Compound; Space group; Case; Method; Remark; E_form (E_F at midgap) [eV]
CaZrO3; Pnma; Al_Zr center, in the growth limit that most favours this defect; ML-r²SCAN with HSE06 band edges; further charges may be stable; 0.34
Cu2B2SeS3; C2; P on S's site, in the growth that favours it most; ML-r²SCAN with HSE06 band edges; further charges may be stable; 0.62